Machine-learning estimates, not calculations

| crystal | space group | system | theory | remark | result |
|---|---|---|---|---|---|
| HfO2 | Pca21 | C_Hf-Ta_Hf pair | estimated HSE06 | shallow levels aren't counted | (+2/+1) level measured from the valence band maximum 0.84 eV |
| 4H-SiC | - | nearest-neighbor pair of S replacing a Si atom and Au in place of one Si atom | surrogate HSE06 | shallow levels aren't counted | -1/-2 ionization level above the VBM 3.01 eV |
| monoclinic ZrO2 | - | Hf on Zr's site next to Sn on Zr's site | estimated HSE06 | shallow levels aren't counted | 0/-2 charge-state transition energy above the VBM 4.18 eV |
| Si2N2O | Cmc21 | I on the N sublattice with Zr substituting for Si as its nearest neighbour | ML-HSE06 | shallow levels aren't counted | position of the -1/-2 level above the VBM 5.65 eV |
| alpha-quartz SiO2 | P3221 | single Li interstitial paired with a single Fe atom replacing Si at nearest-neighbour distance | ML-predicted HSE06 | shallow levels aren't counted | position of the 0/-2 level above the VBM 7.36 eV |